Machine-learning estimates for materials that may not exist.

We ran ML-r²SCAN on SnY2P (P2_1/m) and found that its transverse sound velocity is 3.0 km s⁻¹. When SnCuO3 (P2_1/c) is calculated with ML-r²SCAN, the transverse sound velocity is 3.3 km s⁻¹. We ran ML-r²SCAN on Pt4PdSc (F-43m) and found that its transverse sound velocity is 2.3 km s⁻¹. We ran ML-r²SCAN on NbMo2B4 (Immm) and found that its transverse sound velocity is 5.2 km s⁻¹. When Ti5Si2Sb (I4/mcm) is calculated with ML-r²SCAN, the transverse sound velocity is 4.1 km s⁻¹. When Pd2YGa (P4/mmm) is calculated with ML-r²SCAN, the transverse sound velocity is 1.8 km s⁻¹. We ran ML-r²SCAN on CrNiNb6 (P4/mmm) and found that its transverse sound velocity is 2.5 km s⁻¹. When Ca3LaZn4 (P4/mmm) is calculated with ML-r²SCAN, the transverse sound velocity is 2.4 km s⁻¹. When Fe11As8 (Pnma) is calculated with ML-r²SCAN, the transverse sound velocity is 2.6 km s⁻¹. When Y4SiAsSe2 (P2/m) is calculated with ML-r²SCAN+rVV10, the transverse sound velocity is 3.2 km s⁻¹. We ran ML-r²SCAN on Pt8La3Tb (R3m) and found that its transverse sound velocity is 2.0 km s⁻¹. When Ru4Y3Si13 (Pm-3n) is calculated with ML-r²SCAN, the transverse sound velocity is 4.0 km s⁻¹. When La3SmSnBPt7 (P4mm) is calculated with ML-r²SCAN, the transverse sound velocity is 1.6 km s⁻¹. We ran ML-r²SCAN+rVV10 on In5Pb8S (I-4) and found that its transverse sound velocity is 1.03 km s⁻¹. We ran ML-r²SCAN on NaLaSe2O6 (P2_1/c) and found that its transverse sound velocity is 2.4 km s⁻¹. We ran ML-r²SCAN on Sc4Zr3Pr2Li6Te6S12 (P-1) and found that its transverse sound velocity is 2.6 km s⁻¹. When ScPS4 (Cmc2_1) is calculated with ML-r²SCAN, the transverse sound velocity is 2.5 km s⁻¹. When Zr3CeO8 (P-1) is calculated with ML-r²SCAN, the transverse sound velocity is 3.4 km s⁻¹. We ran ML-r²SCAN on Co13Si3 (Pm-3m) and found that its transverse sound velocity is 3.3 km s⁻¹. We ran ML-r²SCAN+rVV10 on GaYAg2Se4 (I-4) and found that its transverse sound velocity is 1.3 km s⁻¹. When CrPdIrSi (F-43m) is calculated with ML-r²SCAN, the transverse sound velocity is 2.0 km s⁻¹. When Ag5SbO4Te (P4/nmm) is calculated with ML-r²SCAN, the transverse sound velocity is 1.6 km s⁻¹. We ran ML-r²SCAN on CuSrTeF (P4/nmm) and found that its transverse sound velocity is 2.0 km s⁻¹. We ran ML-r²SCAN+rVV10 on AlLuSrS4 (P4/nbm) and found that its transverse sound velocity is 2.7 km s⁻¹. When ZnCoYGe2 (I-4m2) is calculated with ML-r²SCAN, the transverse sound velocity is 2.9 km s⁻¹. When AlInPd4Cu2 (R-3m) is calculated with ML-r²SCAN, the transverse sound velocity is 1.8 km s⁻¹. When Ga2Co3Rh (P4/mmm) is calculated with ML-r²SCAN, the transverse sound velocity is 2.9 km s⁻¹. We ran ML-r²SCAN+rVV10 on AlCa2GeP (P2_1/m) and found that its transverse sound velocity is 3.1 km s⁻¹. When HfZnAl4 (Cmmm) is calculated with ML-r²SCAN, the transverse sound velocity is 3.0 km s⁻¹. When Cr3Mn5Pu2LiO20 (P2_1) is calculated with ML-r²SCAN+U, the transverse sound velocity is 3.5 km s⁻¹. We ran ML-r²SCAN on Ga5NiU (P4/mmm) and found that its transverse sound velocity is 2.7 km s⁻¹. When Rh7Ru (Fm-3m) is calculated with ML-r²SCAN, the transverse sound velocity is 3.7 km s⁻¹.